| Compound | Symmetry | Case | Method | ΔE_f [eV] |
|---|---|---|---|---|
| tetragonal Fe5 Ga2 Si1 | I4/mmm, #139 | neutral vacant Fe site (VFe), Fe-rich | ML-r²SCAN | 0.58 |
| monoclinic Al2 Br8 Pb1 | C2/m, #12 | neutral vacant Br site (VBr), Br-rich | ML-r2SCAN+rVV10 | 2.78 |
| Ca4LaBiTe4 | I4/m | neutral Te vacancy, Te-rich | ML-r2SCAN+rVV10 | 4.52 |
| orthorhombic Ba1 O3 Ru1 | Cmcm, #63 | neutral vacant O site (VO), O-rich | ML-r2SCAN+rVV10 | 3.59 |
| hexagonal Fe1 N3 Sr3 | P6_3/m, #176 | neutral vacant N site (VN), N-rich | ML-r²SCAN | 2.17 |
| monoclinic ordered Hg0.5Cd0.5Te | C2/m, #12 | neutral vacant Te site (VTe), Te-rich | ML-r²SCAN | 1.24 |
| trigonal Bi6 Cu1 Te10 | P-3, #147 | neutral vacant Te site (VTe), Te-rich | ML-r²SCAN | 0.65 |
| MnZnS2 | Pmc21 | neutral Zn vacancy, Zn-rich | ML-r²SCAN | 4.13 |
| HgZn3Se4 | I-42m | neutral Se vacancy, Se-rich | ML-r2SCANh | 2.32 |
| cubic Ga1 Ge1 Ir1 | F-43m, #216 | neutral vacant Ge site (VGe), Ge-rich | ML-r²SCAN | 1.35 |
| tetragonal Ni4 O8 Pd1 | I4/m, #87 | neutral vacant O site (VO), O-rich | ML-r²SCAN | 1.80 |
| CaAl2O4 | I41/a | neutral Al vacancy, Al-rich | ML-r²SCAN | 12.02 |
| hexagonal Ba1 F2 In1 O3 Sm1 | P6_3/m, #176 | neutral vacant F site (VF), F-rich | ML-r²SCAN | 5.64 |
| orthorhombic C4 Ta3 Ti1 | Cmmm, #65 | neutral vacant C site (VC), C-rich | ML-r²SCAN | 0.56 |
| YAg3OCl4 | P4/nmm | neutral O vacancy, O-rich | ML-r²SCAN | 3.93 |
| orthorhombic Ga1 Ir1 V1 | Cmcm, #63 | neutral vacant Ga site (Va_Ga), Ga-rich | ML-r²SCAN | 1.78 |